Approximate values from a learned model for possibly hypothetical materials (not simulated directly)

IrSi/Ge (110) stack
functional: ML-r2SCAN with HSE06 band edges
remark: this method failed a lab check
Ec − EF at the interface: 0.6 eV

tetragonal Ta4V3Rh intermetallic (P4/mmm)
functional: ML-r2SCAN
K0: 208 GPa

B-type Tm2Si2O7, (010)-oriented surface
functional: ML-r2SCAN
surface formation energy: 1.0 J/m²

HfNBr homobilayer
functional: ML-r2SCAN+rVV10
remark: this method failed a lab check
work of separation W_sep: 0.25 J/m²

rhombohedral Bi (0001)/rhombohedral RbDyO2 (10-14) interface, coincidence cell 2
functional: ML-r2SCAN+rVV10
remark: this method failed a lab check
W_sep: 0.3 J/m²

triclinic cesium strontium bromide (CsSr2Br5) (P1), (010)-oriented surface
functional: ML-r2SCAN+rVV10
surface formation energy: 0.3 J/m²

triclinic Ca7CdMn15ZnP16 (P1)
functional: ML-r2SCAN
predicted energy band gap: 0.6 eV

tetragonal zinc titanium silicide (ZnTiSi) (P4/nmm)
functional: ML-r2SCAN
plasma frequency: 3.4 eV

Ca5Au2/diamond (110) stack
functional: ML-r2SCAN
interface energy: 3.8 J/m²

hexagonal InN (0001)A/tetragonal CaO2 (001) interface
functional: ML-r2SCAN+rVV10
remark: this method failed a lab check
W_sep: 1.7 J/m²

trigonal cobalt niobium oxide (CoNb2O6) (P-3m1), v_{O} migration, ion charge: -2, path: the easiest
functional: ML-r2SCAN+U on a learned potential's paths
migration barrier: 0.7 eV

orthorhombic KO (010) on top of α-Al4SiC4 (10-10)
functional: ML-r2SCAN+rVV10 with HSE06 band edges
valence band lineup (KO measured from Al4SiC4): -1.7 eV

triclinic C7H6ClNO2 (P-1), (011)-oriented surface
functional: ML-r2SCAN
VBM depth below vacuum: 5.7 eV

I4/m Ti4O5(101) on P42/mnm SnO2(100)
functional: ML-r2SCAN+rVV10 with HSE06 band edges
remark: this method failed a lab check
Ec − EF at the interface: -0.6 eV

rhombohedral francium chromium molybdenum fluoride (Fr9CrMo3F27) (R-3)
functional: ML-r2SCAN+U
electron band mass: 43 m₀

K0.5Ag0.5Ta0.5Nb0.5O3–KxAg1−xSbO3 (x = 0.5) heterointerface on Sr0.5Ca0.5TiO3(001)
functional: an ML model of a dielectric-dependent hybrid + SOC
remark: this method failed a lab check
valence band lineup (K0.5Ag0.5Ta0.5Nb0.5O3 measured from K0.5Ag0.5SbO3): -0.1 eV

Cu2Cr3TiS8 (R-3m)
functional: ML-r2SCAN
remark: without LO-TO splitting
highest phonon wavenumber at q = 0 (without LO–TO splitting): 391 1/cm

monoclinic Ir5InSb2Y3 (Cc), (11-1)-oriented surface
functional: ML-r2SCAN+rVV10
surface formation energy: 1.6 J/m²

Zr5Ir2 (C2/c), Zr migration by the vacancy mechanism, path: the easiest
functional: ML-r2SCAN on a learned potential's paths
migration barrier: 0.8 eV

cubic yttrium scandium cobalt oxide (YScCoO4) (Fd-3m)
functional: ML-r2SCAN
ΔEf: -3.0 eV/atom

Hf5BO4 (I4/m)
functional: ML-r2SCAN
αV/3 at room temperature: 7 ×10⁻⁶ K⁻¹

hexagonal Hf (P6_3/mmc), gallium dissolved at low concentration
functional: ML-r2SCAN
E_sol relative to the pure solute element: -0.6 eV

monoclinic Mo3O8(SO4) (P2_1/c)
functional: ML-HSE06+D3
ΔEf: -1.7 eV/atom

orthorhombic rubidium manganese selenide (Rb2MnSe2) (Ibam)
functional: ML-r2SCAN+rVV10 and HSE06
static relative permittivity: 7

ZnSe–Al0.5Ga0.5As0.0625P0.9375 heterointerface on GaAs(001)
functional: ML-HSE06 + SOC
remark: this method failed a lab check
valence band lineup (ZnSe measured from Al0.5Ga0.5As0.0625P0.9375): -0.4 eV

a-Si0.9Er0.1O1.67N0.19/4H-SiC
functional: ML-r2SCAN with hybrid band edges
remark: a learned potential made the glass; this method failed a lab check; 4f levels left out
conduction band lineup (Si0.9Er0.1O1.67N0.19 measured from 4H-SiC): 2.6 eV

orthorhombic thallium magnesium oxide (Tl2MgO2) (Ibam), (211)-oriented surface
functional: ML-r2SCAN
surface formation energy: 0.3 J/m²

amorphous Ta70Co17Y13 oxide
functional: ML-r2SCAN+rVV10
remark: a learned potential made the glass
density: 7.3 g/cm³

TiGeO4 (Cmmm), Ni on Ti's site
functional: an ML model of the study of a defect (r2SCAN, against HSE06's band edges)
remark: further charges may be stable
defect formation energy (DFE) with EF at the center of the band gap, under defect-favoring growth conditions: 1.3 eV

orthorhombic OsSb2O7 (Cmmm), (130)-oriented surface
functional: ML-r2SCAN+rVV10
surface formation energy: 1.2 J/m²

amorphous Si0.54Mg0.29Sc0.17O1.625
functional: an ML model of a learned potential
density: 2.7 g/cm³

orthorhombic HoNiAl4 intermetallic (Cmcm), (010)-oriented surface
functional: ML-r2SCAN
surface formation energy: 1.5 J/m²